| compound | space group | theory | maximum thin-film energy harvesting figure of merit [GPa] |
|---|---|---|---|
| Tb3AgSiS7 | P63 | ML-r²SCAN | 4.62 |
| strontium hafnium chromium sulfide SrHf₂CrS₉ | Cm, No. 8 | ML-r2SCAN+rVV10 and r2SCAN | 1.88 |
| ordered Si₁.₅Sn₁.₅As₃Ir | P1, No. 1 | ML-r²SCAN | 0.19 |
| LaYO₂Se | I4mm, No. 107 | ML-r²SCAN | 10.62 |